Machine-learning estimates, not calculations

{"formula": "zinc-blende ZnSe", "case": "interstitial Li next to an extra, interstitial Mn atom", "xc": "ML-predicted HSE06", "defect-pair binding energy for Li_i(+1) + Mn_i(+1) → Li_i–Mn_i(+2) [eV]": -0.13}
{"formula": "zircon-type ZrSiO4", "case": "I at a site normally held by O and N on the O sublattice on neighbouring sites", "xc": "surrogate HSE06", "remark": "shallow levels aren't counted", "transition level above valence band (+5/+3) [eV]": 0.62}
{"formula": "bixbyite In2O3", "sg": "Ia-3", "case": "Hf on In's site next to Te on O's site", "xc": "ML-estimated HSE06", "binding energy (attraction positive) for Hf_In(+1) + Te_O(+6) → Hf_In–Te_O(+7) [eV]": -1.6}
{"formula": "diamond cubic Si", "case": "complex of substitutional Ag on the Si sublattice and C at a Si site", "xc": "ML-HSE06", "defect-pair binding energy for Ag_Si(-1) + C_Si(0) → Ag_Si–C_Si(-1) [eV]": 0.91}